Machine-learning estimates, not calculations

With ML-predicted r2SCAN+rVV10, we obtain for hexagonal ScB2(11-20) on a tetragonal CrO2(100) substrate a work of separation of 3.41 J/m^2.
Calculations on the Al-terminated Ta2AlC(0001) (211 MAX type)–Li(110) interface with ML-predicted r2SCAN+rVV10 (remark: this method has passed no lab check, and failed one on pairs that react) yield a work of separation of 1.94 J/m^2.
Calculations on P63/mmc Hf(10-11) on P6/mmm LaGa2(10-11) with ML-predicted r2SCAN+rVV10 yield a work of separation of 2.75 J/m^2.
Calculations on the Ta2C(01−11) (anti-CdI2 type)–CuPd(110) interface with ML-predicted r2SCAN+rVV10 (remark: this method has passed no lab check, and failed one on pairs that react) yield a work of separation of 3.77 J/m^2.